Properties predicted by machine learning for possibly hypothetical materials (not simulated directly)

ML-r2SCAN+rVV10 run on amorphous B52Si48 oxynitride with 30% N (remark: a learned potential made the glass) finished: Young modulus = 73 GPa
ML-r2SCAN+rVV10 run on amorphous Ca₂₄Si₉Te₅₇Se₁₀ (remark: a learned potential made the glass) finished: Young modulus = 23.5 GPa
ML-r2SCAN+rVV10 run on amorphous 55.9SiO₂–13In₂O₃–11.2Al₂O₃–19.9ZrO₂ (mol%) (remark: a learned potential made the glass) finished: Young modulus = 91 GPa
ML-r2SCAN+rVV10 run on amorphous 46Ta₂O₅–54GeO₂ (mol%) (remark: a learned potential made the glass) finished: Young modulus = 79 GPa
ML-r2SCAN+rVV10 run on amorphous Ge₂₁S₃₄Te₄₅ (remark: a learned potential made the glass) finished: Young modulus = 17.7 GPa
ML-r2SCAN+rVV10 run on amorphous Sn₇₄N₁₈C₈ (2.488 g/cc) (remark: a learned potential made the glass) finished: Young modulus = 76 GPa
ML-r2SCAN+rVV10 run on amorphous 75HfO₂–25WO₃ (mol%) (remark: a learned potential made the glass) finished: Young modulus = 102 GPa
ML-r2SCAN+rVV10 run on amorphous Si₂₃As₂₆Te₃₃Se₁₈ (remark: a learned potential made the glass) finished: Young modulus = 17.6 GPa
ML-r2SCAN+rVV10 run on amorphous 68.8ZnO–27.1MgO–4.2In₂O₃ (mol%) (remark: a learned potential made the glass) finished: Young modulus = 98 GPa
ML-r2SCAN meta-GGA run on amorphous Ga84B6Ti10 (remark: a learned potential made the glass; the modulus is about 15% above a fully relaxed glass's) finished: Young modulus = 78 GPa
ML-r2SCAN+rVV10 run on amorphous Nb58Ti23Se13Y6 oxide (remark: a learned potential made the glass) finished: Young modulus = 74 GPa
ML-r2SCAN+rVV10 run on amorphous In₈Ge₁₈Te₇₄ (remark: a learned potential made the glass) finished: Young modulus = 21.4 GPa
ML-r2SCAN+rVV10 run on amorphous Zn86Ti14 oxide (remark: a learned potential made the glass) finished: Young modulus = 92 GPa
ML-r2SCAN+rVV10 run on amorphous Nb₆₄Sb₁₆Te₂₀ (remark: a learned potential made the glass) finished: Young modulus = 87 GPa
ML-r2SCAN meta-GGA run on amorphous Hf₅₃Al₁₆Cu₃₁ (remark: a learned potential made the glass; the modulus is about 15% above a fully relaxed glass's) finished: Young modulus = 99 GPa
ML-r2SCAN+rVV10 run on amorphous 96.4SiO₂–3.6B₂O₃ (mol%) (remark: a learned potential made the glass) finished: Young modulus = 62 GPa